These calculated values have been blurred a little, so none is exact

Within approximate HSE, Ga on Al's site next to Mg on Al's site in alpha-Al2O3 in R-3c is found to have a binding energy (EF at midgap, energy cost of separating the pair) of 0.08 eV.
V_O–S_O in OZn was studied in approximate HSE, where its binding energy (neutral pair from neutral constituents, energy cost of separating the pair) equals 0.03 eV.